# Neural-network predictions for materials that may not exist

ML-RPBE run on Fe2WAl(110) slab (Fm-3m, cubic) finished: adsorption energy of atomic hydrogen at the GGA-RPBE level = -0.67 eV
ML-r²SCAN run on CdSnP2(001) slab (I-42d, tetragonal) finished: DFT-r2SCAN COOH adsorption energy = -0.55 eV
ML-RPBE run on Co3Ir2Ga4Al(110) slab (P4/mmm, tetragonal) finished: adsorption energy of atomic hydrogen at the GGA-RPBE level = -0.48 eV
ML-RPBE run on La3Mg7Ag4 (C2/m), (112) surface finished: RPBE-calculated adsorption energy E_ads for COOH = -1.66 eV
an ML model of the study of adsorption in HSE06 (starting from r²SCAN's structures) run on Tm2S3 (Pnma), (101) surface finished: ΔE_ads(CO) at the HSE06 level = -0.54 eV
an ML model of the study of adsorption in HSE06+D4 (starting from r²SCAN's structures) run on Ba2Ge3O8(100) slab (C2/m, monoclinic) finished: oxygen adsorption energy E_ads at the HSE06-D4 level = 2.69 eV
ML-RPBE run on Y3Ni6Ge2(110) slab (Im-3m, cubic) finished: adsorption energy of atomic nitrogen at the GGA-RPBE level = -1.81 eV
ML-r²SCAN run on Ti5Cu2C3(0001) slab (R-3m, rhombohedral) finished: adsorption energy E_ads of H at the r2SCAN level = -1.38 eV